- V6GaSb [Pm-3], (100) surface: an ML model of the study of adsorption in HSE06 (starting from r2SCAN's structures) hybrid-DFT (HSE06) adsorption energy for *N -2.92 eV
- Zn4BeO5 [Imm2, No. 44]: ML-r2SCAN meta-GGA formation energy per atom -1.86 eV atom⁻¹
- amorphous Bi55Zr34W11 oxide: ML-r2SCAN meta-GGA (remark: a learned potential made the glass) static dielectric constant 24.5
- Rb2Pb(CO3)2 [R-3m, No. 166], (01-15) facet, from the bulk band edges: ML-HSE06 hybrid DFT VBM depth below vacuum 5.85 eV
- EuPO4 [I41/amd, No. 141]: ML-HSE06 hybrid DFT predicted band gap 3.19 eV
- Ho3Bi4C4 [P6/mmm, No. 191], C_i diffusion, path: the easiest: ML-r2SCAN on a learned potential's paths E_mig 0.93 eV
- La2O2S(01-11) [P-3m1]/CuInSe2(110) [I-42d] interface: ML-r2SCAN+rVV10 with HSE06 band edges valence band discontinuity ΔE_v (positive if higher in La2O2S) -1.44 eV
- Tl2Sb2(HP5O16)(PO4)2 [P21/m, No. 11]: ML-r2SCAN meta-GGA electron effective mass 1.26 m_0
- SrTe2 [I4/mcm, No. 140], strontium antisite on the tellurium site (Sr_Te): ML-HSE06 hybrid DFT (remark: further charges may be stable) acceptor level (0/−1) above E_v 0.50 eV
- TmMn2O5 [P21212]: ML-r2SCAN+U electron effective mass 3.9 m_0
- YbMgAu [Pnma, No. 62], (010) facet: ML-r2SCAN meta-GGA F adsorption energy (r2SCAN) -3.01 eV
- K3CaCe2O6 [C2/m]: ML-r2SCAN+U modulus of rigidity 41.3 GPa